Q: What does ML-r2SCAN give for a ScNi2Ga contact on ZnO (0001)?
A: The interface energy is -3.10 J/m².

Task: estimate the ML-r2SCAN result for LaSi on AlGaN2(10-10).
Answer: interface energy 0.66 J/m²

Q: What does ML-r2SCAN give for a PtAl2 contact on InAlP2 (110)?
A: The interface energy is 0.91 J/m².

Q: What does ML-r2SCAN give for a ZrTe3 contact on Si (111)?
A: The interface energy is 0.50 J/m².

Task: estimate the ML-r2SCAN result for a ZrRu contact on Si (001).
Answer: interface energy 0.55 J/m²

Q: What does ML-r2SCAN give for a Sc5Si3 contact on Si (001), with segregated Sc?
A: The interface energy is 0.52 J/m².

Q: What does ML-r2SCAN give for AuAl2 on AlGaSb2(110)?
A: The interface energy is 0.77 J/m².

Task: estimate the ML-r2SCAN result for a PdSn3 contact on Ge (111).
Answer: interface energy 0.50 J/m²